Formula, Space group, Method, Atomisation energy per atom [eV atom⁻¹]
Mg2Co3Ni, R-3m, ML-r²SCAN, 3.8
Zr4Si3, C2/m, ML-r²SCAN, 6.2
YAg2Ga2, I4/mmm, ML-r²SCAN, 3.5
CaGd3Zn11GaPt, C2/m, ML-r²SCAN, 2.7
Y8SiTe3S3, R-3m, ML-r²SCAN+rVV10, 5.5
Ba2Cu2CrF12, P-1, ML-r²SCAN, 4.5
Pd2InF7, C2221, ML-r²SCAN, 3.6
Ni6As4P2O21, P213, ML-r²SCAN, 4.8
K3Co2AsSe11, Cc, ML-r²SCAN+rVV10, 3.2
Sr2PtNiAl4, Amm2, ML-r²SCAN, 4.2
SrLa3Al12Ir2Pt4, R3m, ML-r²SCAN, 5.2
LaRhMnIn2, P2/m, ML-r²SCAN, 4.0
LiBa2InTe3, Fdd2, ML-r²SCAN, 3.6
SrBaIr2Te2, P-4m2, ML-r²SCAN, 4.5
NbTeMo4O13, Pc, ML-r²SCAN+rVV10, 5.8
ZrPtGa5, P4/mmm, ML-r²SCAN, 4.1